Estimates, from a fitted model

Table. ML-estimated average volume per atom [Å^3].
Cs2CdSnCl6 (No. 139) 31.8
Ca0.7La0.2Ti0.8Fe0.3O3 11.44
Cs3B12H12Cl 13.50
In4Pd3 19.12
Li4Pt3Ge 14.18
Re7Mn3B8 10.06
As3CN2Cl13 26.2
Sc2S2O 16.62
Ba2Sc2Ga4O11 13.26
ErZrTe 24.9
Nb2ZnFe3O9 11.04
SO (No. 221) 17.91
KPt3F13 14.09
Y2BeS4 21.8
K6Na11Fe2Si3As11 25.6
KInF4 15.87
Cs2Pr3Ni3As9O19 16.60
Er4Ge2S3O7 (No. 141) 14.79
O6Se5Br2N2 18.85
Cs2RbYMo2F18 17.91
AlOH10C2 10.12
La2RhNiO6 12.18
Ag2ZnGeTe4 29.6
NdMgPt2 19.89